Predictions of a model fitted to DFT for real and hypothetical materials (not first-principles results).

We ran an ML model of a dielectric-dependent hybrid + spin-orbit coupling on BaTi0.5Ge0.5O3/NaTa0.5Sb0.5O3 on NdGaO3(001) (remark: this method failed a lab check) and found that its hole barrier from the first layer into the second is 0.78 eV.